ML estimates for real and hypothetical materials

amorphous Sn58Ga24Si18 oxide / ML-r²SCAN with HSE06's shift (remark: a learned potential made the glass; this method failed a lab check) / estimated optical gap E_opt from Tauc extrapolation 2.79 eV
Zn(0001) on BaSO4(001) (baryte structure) / ML-r²SCAN+rVV10 with HSE06 band edges / Schottky barrier height for electrons 3.96 eV